Crystal	Space group	Theory	θ$_{Debye}$ [K]
Mg$_4$RhGa	C2/m	ML-r²SCAN	349
Te$_4$Ru$_5$Zn	P4/mmm	ML-r²SCAN	288